Estimates, from a fitted model

compound | ML-estimated Debye characteristic temperature [K]
TmFe₃B₂ is 460
LaPrFe₄ is 230
Na3Sc7Se6S6 is 300
AlSiNi is 520
Na(FeP₃)₄ is 670
Y₂AgSe₆ is 220
Zr₀.₆Ir₂In₁.₄ is 270
AgCoNi3P6Ti3 is 450
ZrNbGaC [P6₃/mmc, no. 194] is 490
Co2O is 360
AlCo₂C is 540
AlMoC is 560
Nb0.99V0.01Ir2B2 is 270
Mn₂.₁₅Ir₅O₀.₈B₁.₂ is 290
Nd2ZrTc2PbO10 is 400
CaScRh is 250
Ga₂Ti₂SiO₉ is 580
Ti₃Ge [P6₃/mmc, no. 194] is 390
InCu₅P is 280
NbTiSc is 290
Co₃Sn₁₄ is 250
Sr2CuTe0.93W0.07O6 [I4/m] is 390
Mo₅Si₂.₃₉P₀.₆₁ is 460
PZn is 380
Eu₂MnAs₂ is 230
Nd₂Ta₅Ga₃O₂₀ is 430
Na2Ti2Bi2O is 180
NbIr₂Ge₂ is 240
BaMo₂ is 180
LuW₆In₆ is 280
TbRh4Cd12 is 230
Ga5Bi3 is 160